Estimates, from a fitted model

# ML-estimated index of refraction; ML-estimated band gap [electronvolts]; ML-estimated shear modulus [gigapascals]; ML-estimated bulk modulus [gigapascals]
TiH2C2O6 (space group C2/c) is 1.79 3.65 20 30.5
NiH4NF3 is 1.49 4.79 23 34.5
KRb2TbCl6 is 1.56 6.41 9 17.0
Cu2AsBr0.2Cl0.8O4 is 1.96 2.37 28 57
Cs3TlBr6 is 1.80 2.41 5.1 11.8
LiBSi3O8 is 1.58 8.18 56 80
BaCS3 is 2.06 3.71 12 26.2
Rb3PrBr6 is 1.65 4.99 6.2 13.2
NH4BrNi4 is 2.32 1.62 30 63
hexagonal NaP4BrO6 (space group P6/mmm) is 1.70 5.01 15 21.2
As0.1Li2.31Se0.69 is 2.27 2.92 26 31.4
Ca3Fe2H12O12 is 1.76 2.99 32 63
Mg4B2SbAsO4 is 2.27 2.47 31 61